Estimated by a model fitted to DFT

surrogate HSE06 hybrid DFT run on zinc-blende gallium arsenide, Mn–Hf complex (Mn_Ga–Hf_Ga) finished: binding energy Eb (Fermi energy at mid-gap, > 0 is attractive) = 0.39 eV
ML-HSE06 hybrid DFT run on monoclinic zirconia in P2₁/c, no. 14, vacancy–vacancy complex (V_Zr–V_O) finished: binding energy Eb (Fermi level at the host's own trapped hole's level, > 0 is attractive) = 1.03 eV